# Machine-learning estimates (not first-principles results)

tantalum hemicarbide (01-11) on an aluminum antimonide (100) substrate, coincidence cell 2; ML-r²SCAN+rVV10 with HSE06 band edges (remark: this method failed a lab check); hole barrier height: 0.47 eV
Mn₃Ga(112) on a lanthanum oxyfluoride (001) substrate; ML-r²SCAN+rVV10 with HSE06 band edges (remark: this method failed a lab check); hole barrier height: 3.45 eV
titanium ditelluride (0001) on a zinc diselenide (100) substrate; ML-r²SCAN+rVV10 with HSE06 band edges (remark: this method failed a lab check); hole barrier height: 0.43 eV
copper(111) on a germanium(111) substrate; ML-r²SCAN+rVV10 with HSE06 band edges (remark: this method failed a lab check); hole barrier height: 0.01 eV
nickel diantimonide (010) on a tellurium(10-10) substrate; ML-r²SCAN+rVV10 with HSE06 band edges (remark: this method failed a lab check); hole barrier height: 0.04 eV
Bi₃Se₄(0001) on a potassium hydride (100) substrate; ML-r²SCAN+rVV10 with HSE06 band edges (remark: this method failed a lab check); hole barrier height: 0.55 eV
Fd-3m LiZn(111) on Pnma Sb2S3(100); ML-r²SCAN+rVV10 with HSE06 band edges (remark: this method failed a lab check); hole barrier height: 1.48 eV
Im-3m K(110) on Cmcm AgCuS(100); ML-r²SCAN+rVV10 with HSE06 band edges (remark: this method failed a lab check); hole barrier height: 0.78 eV
Ti₅Se₄(110) on a RbErS₂(0001) substrate; ML-r²SCAN+rVV10 with HSE06 band edges (remark: this method failed a lab check; 4f levels left out); hole barrier height: 0.18 eV
zirconium nitride (100) on a zinc indium telluride (100) substrate; ML-r²SCAN+rVV10 with HSE06 band edges (remark: this method failed a lab check); hole barrier height: 0.68 eV
chromium antimonide (0001) on a silica(110) [I-42d] substrate; ML-r²SCAN+rVV10 with HSE06 band edges (remark: this method failed a lab check); hole barrier height: 4.94 eV
P63/mmc V2GaC(0001) on P-6m2 InSe(0001); ML-r²SCAN+rVV10 with HSE06 band edges (remark: this method failed a lab check); hole barrier height: 0.52 eV